* ZrCo on AlN(0001): ML-r2SCAN with HSE06 band edges (remark: this method failed a lab check) Schottky barrier height for electrons 2.7 eV
* ZrSiTe–1L GaS interface: ML-r2SCAN+rVV10 with HSE06 band edges (remark: this method failed a lab check) Schottky barrier height for electrons 1.3 eV
* Ca₂CuAu (P2₁/m, No. 11): ML-DFT-r2SCAN resistivity ρ at 300 K 12 micro-ohm cm
* Cd₅Bi₃Ru₂Cl₃O₁₀F₂ (C2/c, No. 15): ML-DFT-HSE06 estimated band-gap energy 2.0 eV